crystal; symmetry; functional; C33 [GPa]
C4H10Br2FeN2; Ama2; ML-r2SCAN+rVV10; 25
TaTeBr3; P2/c; ML-r2SCAN+rVV10; 45
NiHfVO6; P4_2nm; ML-r2SCAN+U; 368
B2O(SO4)2; P-1; ML-r2SCAN meta-GGA; 56
FrCu2NbS4; Ama2; ML-r2SCAN+rVV10; 62
TiThS; P3m1; ML-r2SCAN meta-GGA; 162
K2VS2F; P-3m1; ML-r2SCAN meta-GGA; 80
Sr6Nd2Mg2In4Ir7; P1; ML-r2SCAN meta-GGA; 96
ZnTc6Pd; Pmmm; ML-r2SCAN meta-GGA; 431
RhSe6Br3; R-3c; ML-r2SCAN+rVV10; 64
Ba2LaGe4; Immm; ML-r2SCAN meta-GGA; 89
LaYHfZrGaSi; Pmmn; ML-r2SCAN meta-GGA; 135